A fitted model's guesses for real and hypothetical materials (not simulated directly):

Within ML-r2SCAN on a learned potential's paths, Sr migration by the vacancy mechanism in Sr3Sc4WO12 (I4/mcm) (charge: 2, path: the easiest) is found to have an activation barrier for hopping of 3.2 eV.
amorphous SiO2/HfO2 with an oxide layer of 50% B and 50% W was studied in ML-r²SCAN (remark: a learned potential made the glass; this method failed a lab check; the HfO2 is largely crystalline), where its shift in threshold voltage equals -0.21 V.
Cu3NbS4(110) [P-43m] deposited on TlBr(110) [Pm-3m] was studied in ML-r2SCAN+rVV10 (remark: this method failed a lab check), where its work of separation equals 0.7 J/m^2.
Within ML-r²SCAN, the (011) face of Ti2PdPtCu2Al2 (P1, triclinic) is found to have a surface energy per unit area of 1.9 J/m^2.